At the ML-DFT-r2SCAN level, BeTa on amorphous Al2O3 (remark: a learned potential made the glass; this method failed a lab check) shows a gate electrode EWF of 3.83 eV.
At the ML-DFT-r2SCAN level, Y3Al/ZrO2, with 4.5 interfacial O atoms per nm² (remark: a learned potential made the glass; this method failed a lab check) shows a gate electrode EWF of 3.50 eV.
At the ML-DFT-r2SCAN level, crystalline Pt3Ru/ZrO2 (remark: a learned potential made the glass; this method failed a lab check) shows a gate electrode EWF of 5.09 eV.
At the ML-DFT-r2SCAN level, crystalline Nb3Re/Al2O3, with 4.5 interfacial O atoms per nm² (remark: a learned potential made the glass; this method failed a lab check) shows a gate electrode EWF of 4.21 eV.
At the ML-DFT-r2SCAN level, crystalline Ta3RuC4 on amorphous ZrO2 with 2 O/nm² between them (remark: a learned potential made the glass; this method failed a lab check) shows a gate electrode EWF of 4.63 eV.
At the ML-DFT-r2SCAN level, crystalline Ta3Be on amorphous Al2O3 (remark: a learned potential made the glass; this method failed a lab check) shows a gate electrode EWF of 3.92 eV.
At the ML-DFT-r2SCAN level, Zn3Al/Al2O3 (remark: a learned potential made the glass; this method failed a lab check) shows a gate electrode EWF of 3.74 eV.
At the ML-DFT-r2SCAN level, crystalline MoTi/Al2O3, with 4.5 interfacial O atoms per nm² (remark: a learned potential made the glass; this method failed a lab check) shows a gate electrode EWF of 4.09 eV.
According to ML-DFT-r2SCAN, crystalline Co3Sc/Al2O3, with 2 interfacial O atoms per nm² (remark: a learned potential made the glass; this method failed a lab check) has a gate electrode EWF of 3.92 eV.
At the ML-DFT-r2SCAN level, crystalline Os3Ru/ZrO2 (remark: a learned potential made the glass; this method failed a lab check) shows a gate electrode EWF of 4.58 eV.
According to ML-DFT-r2SCAN, Co3Tl/HfO2 (remark: a learned potential made the glass; this method failed a lab check) has a gate electrode EWF of 4.10 eV.
At the ML-DFT-r2SCAN level, Ru3Pb/ZrO2 (remark: a learned potential made the glass; this method failed a lab check) shows a gate electrode EWF of 4.35 eV.
At the ML-DFT-r2SCAN level, Sb3Nb/Al2O3 (remark: a learned potential made the glass; this method failed a lab check) shows a gate electrode EWF of 4.70 eV.
According to ML-DFT-r2SCAN, AuRu/HfSiO4 (remark: a learned potential made the glass; this method failed a lab check) has a gate electrode EWF of 4.93 eV.
According to ML-DFT-r2SCAN, crystalline NbTiN2/HfSiO4 (remark: a learned potential made the glass; this method failed a lab check) has a gate electrode EWF of 3.94 eV.
According to ML-DFT-r2SCAN, AlPb/SiO2 (remark: a learned potential made the glass; this method failed a lab check) has a gate electrode EWF of 3.98 eV.